Estimates, from a fitted model

# ML-estimated band gap E_g [eV]; ML-estimated formation enthalpy per atom [eV/atom]
CdBiIO2, 2.57, -1.13
PNbClF, 1.28, -1.70
Cd2.1Be0.9As2, 0.72, -0.18
BiAg₀.₂₅Cs₀.₇₅OS, 1.60, -1.05
SbBr₅, 2.19, -0.47
AlSI, 3.97, -1.11
K2LaBr3Cl2, 5.67, -2.33
Cs₃Ga₃Ge₇Se₂₀, 2.27, -0.68